Estimates from a network trained on simulations for real and hypothetical materials (not simulated directly)

Within ML-r2SCAN+rVV10, zinc indium selenide (ZnIn<sub>2</sub>Se<sub>4</sub>) (space group I-42m) (remark: without LO-TO splitting) is found to have a highest zone-center phonon frequency of 226 cm-1.
Within ML-DFT (r2SCAN), Rh<sub>2</sub>Nb<sub>2</sub>C<sub>3</sub> (space group C2/m) (remark: without LO-TO splitting) is found to have a highest zone-center phonon frequency of 760 cm-1.
BaCuO<sub>2</sub>(O<sub>2</sub>) (space group P-1) was studied in ML-DFT (r2SCAN) (remark: without LO-TO splitting), where its highest zone-center phonon frequency equals 1120 cm-1.
CsLi6VZn3O9 (space group R3) was studied in ML-PBEsol+U (remark: without LO-TO splitting), where its highest zone-center phonon frequency equals 760 cm-1.
CuAuTe (space group C2/m) was studied in ML-DFT (r2SCAN) (remark: without LO-TO splitting), where its highest zone-center phonon frequency equals 187 cm-1.
Within ML-DFT (r2SCAN), CsSbTeO<sub>6</sub> (space group P312) (remark: without LO-TO splitting) is found to have a highest zone-center phonon frequency of 699 cm-1.
Ge<sub>2</sub>B<sub>2</sub>O<sub>5</sub> (space group P1) was studied in ML-DFT (r2SCAN) (remark: without LO-TO splitting), where its highest zone-center phonon frequency equals 1345 cm-1.
K<sub>8</sub>Ce<sub>3</sub>GeB<sub>2</sub>As<sub>6</sub>O<sub>24</sub> (space group P2<sub>1</sub>/c) was studied in ML-DFT (r2SCAN) (remark: without LO-TO splitting), where its highest zone-center phonon frequency equals 1185 cm-1.
CaPuBr<sub>4</sub> (space group C2/m) was studied in ML-r2SCAN+rVV10 (remark: without LO-TO splitting), where its highest zone-center phonon frequency equals 204 cm-1.
Within ML-DFT (r2SCAN), ScPd3 (space group Pm-3m) (remark: without LO-TO splitting) is found to have a highest zone-center phonon frequency of 215 cm-1.
La2Co3Ge5 (space group Ibam) was studied in ML-DFT (r2SCAN) (remark: without LO-TO splitting), where its highest zone-center phonon frequency equals 256 cm-1.
Mn<sub>4</sub>Cr<sub>3</sub>TeP<sub>12</sub> (space group P2<sub>1</sub>/m) was studied in ML-r2SCAN+rVV10 (remark: without LO-TO splitting), where its highest zone-center phonon frequency equals 450 cm-1.
TiMn<sub>6</sub>Cu<sub>2</sub>SO<sub>12</sub> (space group C2/m) was studied in ML-r2SCAN+U (remark: without LO-TO splitting), where its highest zone-center phonon frequency equals 754 cm-1.
ZnH26C18N4O12 (space group P4/mmm) was studied in ML-r2SCAN+rVV10 (remark: without LO-TO splitting), where its highest zone-center phonon frequency equals 3553 cm-1.
Na<sub>3</sub>AlGaP<sub>23</sub> (space group C2) was studied in ML-DFT (r2SCAN) (remark: without LO-TO splitting), where its highest zone-center phonon frequency equals 493 cm-1.
Within ML-DFT (r2SCAN), LiMg<sub>2</sub>IO<sub>6</sub> (space group R3) (remark: without LO-TO splitting) is found to have a highest zone-center phonon frequency of 736 cm-1.